Approximate values: calculated results with some random noise added.

Property: electron barrier height shift; system: the As-on-Si defect in atomic layer 3 (site 1, next to 4 Si atoms) of the Si/amorphous Ti₀.₃₃Si₀.₆₇ junction, sample 2; approximate r²SCAN (VASP, relaxed, k points: 4) value: -0.37 eV.
Q: What is the approximate DFT-HSE06 (0/+) CTL below the CBM for substitutional Cl on the C site (Cl_{C}) in 4H-carborundum (P6₃mc, No. 186)? A: about 0.3 eV.
Our approximate DFT-HSE06 estimate of the association energy (Fermi energy at mid-gap, > 0 is attractive) for Cd on Ga's site next to interstitial H in wurtzite GaN (P63mc) is about 1.08 eV.
In the approximate DFT-r2SCAN description of Tl substituting for Ge or Si at the interface of Ge grown on Si₀.₂₅Ge₀.₇₅(001) (0.79 × 10¹⁴ atoms per square centimeter) (remark: the alloy is an ordered stand-in), the impurity energy at the interface relative to the Ge interior is 0.02 eV.
Next is N substituting for Si at the interface between GaP and the Si(001) substrate (1.69 × 10¹⁴ atoms per square centimeter) (remark: another sort of site lies lower), where approximate DFT-r2SCAN puts the impurity energy at the interface relative to the Si interior at about -0.6 eV.
For a complex of substitutional Sr on the La site and substitutional Sr on the La site (Sr_{La}–Sr_{La}) in rhombohedral lanthanum aluminum oxide (remark: the host may rearrange around Sr_La–Sr_La(+1)), the association energy ((Sr_{La}–Sr_{La})⁺ from Sr_{La}⁰ + Sr_{La}⁺, > 0 is attractive) at the approximate PBE0 level of theory is about 0.26 eV.
For an oxygen–gallium divacancy (V_{O}–V_{Ga}) in indium gallium zinc oxide (InGaZnO₄) (P2/m, No. 10, ordered alloy structure) (remark: the host may rearrange around v_Ga(0); v_Ga can rearrange into a lower defect), the approximate DFT-HSE06 association energy (neutral pair from neutral constituents, > 0 is attractive) is about 4.2 eV.
Next is the ErAu/β-Ga₂O₃(2̄01) contact (remark: this method failed its lab check; 4f levels left out), where approximate r²SCAN with HSE06 band edges puts the EF − Ev at the interface at 4.25 eV.
Checked the approximate DFT-HSE06 metastable (4+/5+) CTL below the CBM for a complex of substitutional Y on the Zr site and substitutional C on the O site (Y_{Zr}–C_{O}) in ordered Hf₀.₅Zr₀.₅O₂ (Pc, No. 7, ordered alloy structure) (remark: C_O–Y_Zr(+5) has rearranged away from the named sites; C_O–Y_Zr(+5) may not be converged) and got 2.05 eV.
Within approximate DFT-r2SCAN, the three-dimensional migration energy for migration of the Ti_{Ta}–V_{Ta} pair in rock-salt tantalum monocarbide (Fm3̄m, No. 225) (remark: The lowest form has the vacancy as far from the guest as the definition allows, so they may repel, and be kept together only by the definition) comes to 5.0 eV.
The entry for nitrogen sitting on arsenic or phosphorus sites where the In₀.₅Ga₀.₅P layer meets the underlying GaAs(001) (0.78 × 10¹⁴ atoms per square centimeter) records the approximate DFT-r2SCAN E_seg (relative to bulk GaAs) as -0.25 eV.
The table lists the approximate r²SCAN (VASP, relaxed) electron barrier height shift for the Sn-for-Si substitution at plane 4, site 8 (4-fold coordinated by Si) in wide sample 9 of the a-Ti₀.₅₀Si₀.₅₀-on-Si contact as about 0.04 eV.
[approximate r²SCAN+rVV10 with HSE06 band edges] The Ec − EF at the interface for SrV₂O₆(001) covered by HoMg(100) (remark: this method failed a lab check: a barrier's change between two metals on one substrate; 4f levels left out) is 1.08 eV.
Property: association energy (Fermi level at the host's own trapped hole's level, > 0 is attractive); system: a complex of substitutional C on the O site and substitutional C on the O site (C_{O}–C_{O}) in monoclinic hafnium dioxide (remark: C_O–C_O(+8) may not be converged; the host may rearrange around C_O–C_O(+8); the host may rearrange around C_O(+6); C_O(+6) may not be converged; a level of C_O–C_O may be missing); approximate DFT-HSE06 value: -10.42 eV.
What does approximate DFT-r2SCAN give for the (2−/−) CTL above the VBM of Ge on Si's site next to interstitial C in 4H-SiC (P63mc)? 2.0 eV.
The impurity segregation energy from the bulk for Se in a void of the film (site 3, with 1 Ti and 6 Si as neighbours) at a contact of amorphous Ti0.50Si0.50 on Si, sample 22, according to approximate HSE06 + SOC, is -1.37 eV.
